According to ML-r2SCAN+rVV10, Pt(110) (Fm$\bar{3}$m) on top of Bi$_2$GeTe$_4$(0001) (R$\bar{3}$m) (remark: this method failed a lab check) has a work of separation of 2.1 J m⁻².
According to ML-r2SCAN+rVV10, Ge(100) (Fd$\bar{3}$m) on top of CaCN$_2$(01$\bar{1}$2) (R$\bar{3}$m) (remark: this method failed a lab check) has a work of separation of 0.7 J m⁻².